Estimated by a model fitted to DFT

Calculations on Fd-3m PrMg2(110) on I4/mcm CuAl2(211) with ML-predicted r2SCAN+rVV10 yield a W_sep of 2.42 J/m2. With ML-predicted r2SCAN+rVV10, we obtain for Pbcn AlTaO4(010) on P-3m1 SnSe2(0001) a W_sep of 0.43 J/m2. Calculations on cubic CoAl (110)/orthorhombic Ru5Si3 (100) with ML-predicted r2SCAN+rVV10 yield a W_sep of 4.16 J/m2. Calculations on AlB2-type YSi2 (10-11)/hexagonal Zr (10-10) with ML-predicted r2SCAN+rVV10 yield a W_sep of 3.25 J/m2. Calculations on tetragonal MoSi2 (110)/rhombohedral As (0001) with ML-predicted r2SCAN+rVV10 yield a W_sep of 1.24 J/m2. Calculations on cubic SrHg (111)/rhombohedral AlF3 (0001) with ML-predicted r2SCAN+rVV10 (remark: this method failed a lab check: work of separation) yield a W_sep of 1.48 J/m2. With ML-predicted r2SCAN+rVV10, we obtain for I41/amd Sn(110) on Pm-3m HfRu(111) a W_sep of 3.89 J/m2. Calculations on B2 HoRh (111)/orthorhombic PdGe (101) with ML-predicted r2SCAN+rVV10 yield a W_sep of 3.12 J/m2. With ML-predicted r2SCAN+rVV10, we obtain for P63/mmc PtSb(10-11) on P-62m Pt2Ge(10-10) a W_sep of 2.49 J/m2. Calculations on WC-type MoP (10-10)/hexagonal Ta4AlC3 (0001) with ML-predicted r2SCAN+rVV10 yield a W_sep of 4.27 J/m2. With ML-predicted r2SCAN+rVV10, we obtain for I4/mmm NbGa3(101) on R-3m NaHF2(11-20) (remark: this method failed a lab check: work of separation) a W_sep of 0.63 J/m2. Calculations on rhombohedral KLaTe2 (0001)/cubic GeTe (111) with ML-predicted r2SCAN+rVV10 yield a W_sep of 0.35 J/m2. With ML-predicted r2SCAN+rVV10, we obtain for cubic Sc3InN (100)/α-Pt2Si (100) a W_sep of 3.34 J/m2. With ML-predicted r2SCAN+rVV10, we obtain for rhombohedral CaPtF6 (01-12)/hexagonal perovskite Ba5Ta4O15 (0001) a W_sep of 0.47 J/m2. With ML-predicted r2SCAN+rVV10, we obtain for Cmcm CrB(010) on Fd-3m Ge(100) (remark: this method failed a lab check: work of separation) a W_sep of 3.91 J/m2. Calculations on L12 NbIr3 (111)/tetragonal Pt3Ge (101) with ML-predicted r2SCAN+rVV10 yield a W_sep of 4.65 J/m2.